ML-r²SCAN predicts that RuSc4S8 (C2/m) has a stiffness coefficient c12 of 42 GPa.
ML-r²SCAN predicts that CdK2RbH5 (I4/mcm) has a m*_DOS,h of 1.62 mₑ.
ML-r²SCAN predicts that SnNiY2S6 (Pnma) has a saturation magnetic polarisation J_s of 0.002 T.
ML-r²SCAN predicts that Ga2Cu4AlMg (P4/mmm) has a volume dependence of the magnetic moment, ∂ln m/∂ln V of 0.75.
ML-r²SCAN predicts that Au6WMo3Sc9Mg21 (R-3m) has a DOS at E_F of 0.592 per eV per atom.
ML-r2SCAN+rVV10 predicts that MnZrB (P4/nmm) has a stiffness coefficient c13 of 85 GPa.
ML-r2SCAN shifted to the HSE06 gap gives CsRhSeO6 (P312) a refractive index n (λ → ∞) of 2.28.
ML-r²SCAN predicts that LuPtGe (Pnma) has a L* of 71.6.